{"formula": "CH₅ClN₆", "sg": "P2₁/c", "xc": "ML-r²SCAN+rVV10", "energy separation between the two highest valence bands [eV]": 0.001}
{"formula": "CsCd(OCN)3", "sg": "P21/c", "xc": "ML-DFT (r2SCAN)", "energy separation between the two highest valence bands [eV]": 0.000}
{"formula": "K₄ZrAg₄Te₃S₃", "sg": "Cmce", "xc": "ML-DFT (r2SCAN)", "energy separation between the two highest valence bands [eV]": 0.060}
{"formula": "C₁₀H₉BrCl₄OS", "sg": "P-1", "xc": "ML-r²SCAN+rVV10", "energy separation between the two highest valence bands [eV]": 0.041}
{"formula": "PtSnCl6", "sg": "C2/m", "xc": "ML-r²SCAN+rVV10", "energy separation between the two highest valence bands [eV]": 0.162}
{"formula": "V3Sn2PO13", "sg": "C2/c", "xc": "ML-DFT (r2SCAN)", "energy separation between the two highest valence bands [eV]": 0.004}
{"formula": "ordered Sr₀.₅Ca₁.₅BiIrO₈", "sg": "P-3", "xc": "ML-DFT (r2SCAN)", "energy separation between the two highest valence bands [eV]": 0.027}
{"formula": "KMg₂(BO₃)Br₂", "sg": "R32", "xc": "ML-DFT (r2SCAN)", "energy separation between the two highest valence bands [eV]": 0.012}
{"formula": "Mg₄SiP₄", "sg": "P4₂/nmc", "xc": "ML-DFT (r2SCAN)", "energy separation between the two highest valence bands [eV]": 0.002}
{"formula": "In₂GaB₃As₆", "sg": "I-4m2", "xc": "ML-r²SCAN+rVV10", "energy separation between the two highest valence bands [eV]": 0.004}
{"formula": "K2MoO2(P2O7)", "sg": "C2/c", "xc": "ML-DFT (r2SCAN)", "energy separation between the two highest valence bands [eV]": 0.002}
{"formula": "Gd₁₀H₂₄Ga₂I₆P₂", "sg": "P-1", "xc": "ML-r²SCAN+rVV10", "energy separation between the two highest valence bands [eV]": 0.354}